# Neural-network predictions (not calculations)

Calculations on the Vac_N defect in SrN2I2 [#12] with ML-DD-RSH-CAM (remark: further charges may be stable) yield a (0/+1) CTL above the VBM of 2.30 eV.
Calculations on the Mg_Gd defect in cubic gadolinium digermanate with ML-HSE06 hybrid DFT (remark: further charges may be stable) yield a (0/+1) CTL above the VBM of 0.18 eV.
With ML-HSE06 hybrid DFT, we obtain for Te on Sb's site in TaRuSb [F-43m] (remark: further charges may be stable) a (0/+1) CTL above the VBM of 1.27 eV.
With ML-HSE06 hybrid DFT, we obtain for the Sm_Sr defect in AgLaSrSe2S [#63] (remark: further charges may be stable; 4f levels left out) a (0/+1) CTL above the VBM of 2.26 eV.